Surrogate-model predictions

crystal & symmetry & system & functional & complex binding energy (Cu_i• + Mn_i× -> (Cu_i-Mn_i)•, energy cost of separating the pair) [eV] \\
\hline
CuAu-I ordered In0.5Ga0.5As & #115 & manganese in an interstitial position next to copper in an interstitial position, chemically ordered alloy & ML-hybrid DFT (HSE06) & 0.28 \\